Surrogate-model predictions

When K(111) [Im-3m] on a LiZn(111) [Fd-3m] substrate is calculated with ML-r2SCAN+rVV10, the work of separation per unit area is 0.5 J/m2.